All results below come from a machine-learned surrogate that estimates what the named method would give; none is a calculation or measurement. Some random noise has been added.

If ML-estimated HSE06 hybrid DFT is used for the (Ni(La) + Feᵢ) complex in rhombohedral lanthanum aluminate (R-3c, #167), the resulting E_bind (isolated defects minus complex) for neutral pair from neutral constituents is about 2.4 eV.
If ML-estimated HSE06 hybrid DFT is used for a tantalum substitutional on zinc next to a selenium vacancy in zinc-blende ZnSe, the resulting complex binding energy (energy released on pairing) for neutral pair from neutral constituents is about 1.71 eV.
The ML-estimated r2SCAN meta-GGA segregation energy (dopant energy at the best interface site minus that inside the semiconductor) for a single gallium atom replacing Si at the interface between YGa$_{2}$ (relaxed from COD 1523117) and Si(111) (remark: an idealized interface) is -1.00 eV.
Going by ML-estimated r2SCAN+rVV10, the relaxed separation work for Ta(110) deposited over hydrogen at a dose of 5.7e14 cm^-2 on ZrN(001) (rock salt type) (remark: this method has passed no lab check, and failed one on pairs that react) should be about 2.5 J m⁻².
The value we adopt for the ML-estimated HSE06 hybrid DFT association energy (neutral pair from neutral constituents, isolated defects minus complex) of interstitial C next to interstitial W in zinc-blende ZnS (F-43m) is 4.9 eV.
If you need the work of separation (relaxed, with the impurity staying on whichever surface gives the lower energy) for the In(101)/Al-terminated LiAlO$_{2}$(101) (γ-LiAlO2 type) stack with 1.11 ML of chlorine between the layers (remark: not checked against measurements), ML-estimated r2SCAN meta-GGA gives 0.91 J m⁻².
The best-site segregation energy for interstitial sodium sitting between the a-Al$_{0.6}$Hf$_{0.4}$O$_{1.7}$ film and the SiGe(100) surface (remark: an idealized interface; a learned potential made the glass), according to ML-estimated r2SCAN meta-GGA, is -2.54 eV.
If you need the interface segregation energy for the Fe_i defect where MoAl$_{5}$ (relaxed from COD 1522874) meets Si(111) (remark: an idealized interface), ML-estimated r2SCAN meta-GGA gives about -3.07 eV.
In this work, the dopant segregation energy (best interface site relative to the semiconductor interior, negative if the interface is preferred) for the Lu$_{3}$Si$_{5}$/Ge(111) heterointerface hosting the B_i defect (remark: an idealized interface) at the ML-estimated r2SCAN meta-GGA level is -3.86 eV.
The pair binding energy (isolated defects minus complex) for neutral pair from neutral constituents for a Sn(Zr)-N(i) pair in baddeleyite (ZrO2), according to ML-estimated HSE06 hybrid DFT, is about 0.41 eV.
The predicted binding energy (positive if they attract) (between neutral defects) for Ag$_{i}$–Co$_{i}$ in silicon, using ML-estimated HSE06 hybrid DFT, is about 0.67 eV.
ML-estimated r2SCAN meta-GGA puts the segregation energy (energy change on moving the dopant from inside the semiconductor to its most stable interface site) for interstitial silver at the interface of Ta$_{5}$Si$_{3}$ on Si(111) (remark: an idealized interface) at -1.7 eV.
What does ML-estimated r2SCAN meta-GGA give for the segregation energy (dopant energy at the best interface site minus that inside the semiconductor) of one fluorine atom in an interstitial position at the Si(100) face beneath a layer of a-Al$_{0.6}$Nd$_{0.4}$O$_{1.5}$ (remark: an idealized interface; a learned potential made the glass)? about -2.04 eV.
System: an extra carbon atom on the monolayer immediately neighbouring an adsorbed gold atom in ML WSe$_{2}$ (remark: all defects neutral); functional: ML-estimated HSE06 hybrid DFT; defect-pair binding energy: 1.3 eV.
System: the NiAl(110)/ThO$_{2}$(111) (fluorite type) boundary decorated with a sheet density of 1.3e15 sulfur atoms per cm² (remark: this method failed a lab check: a work of adhesion's change between two substrates); functional: ML-estimated r2SCAN+rVV10; relaxed work of adhesion: 0.5 J m⁻².
Our ML-estimated r2SCAN meta-GGA estimate of the segregation energy (energy change on moving the dopant from inside the semiconductor to its most stable interface site) for the Au (fcc)/Ge(100) heterointerface hosting substitutional selenium on the Ge site (remark: an idealized interface) is about -2.0 eV.
In the case of a single sulfur atom replacing Si at the interface that Si(110) forms with Rh$_{2}$Si (Co2Si type) (remark: an idealized interface), the segregation energy (final minus initial energy as the dopant leaves the semiconductor interior for the best interface site) from ML-estimated r2SCAN meta-GGA is about -2.2 eV.
The ML-estimated r2SCAN meta-GGA value of the bulk-to-interface transfer energy (dopant energy at the best interface site minus that in the semiconductor) for substitutional selenium on the Ge site at the ZrGe$_{2}$/Ge(100) interface (remark: an idealized interface) is -3.0 eV.
